Properties predicted by machine learning:

Crystal  Symmetry  Theory  R(450 nm) [%]
Sc4BiSb2Se  #10  ML-r2SCAN+rVV10  41.5
Ba2Mg2Si3  C2/m  ML-r2SCAN meta-GGA  47.0
SrZnC  #12  ML-r2SCAN meta-GGA  39.4
La6CuSi2  #71  ML-r2SCAN meta-GGA  53.9
Nb2VTe4  #12  ML-r2SCAN meta-GGA  40.3
Mn4Co2Ru6W3  #87  ML-r2SCAN meta-GGA  60.8
Ta14WSn  #65  ML-r2SCAN meta-GGA  46.6
BaPa4Zn5  #123  ML-r2SCAN meta-GGA  58.6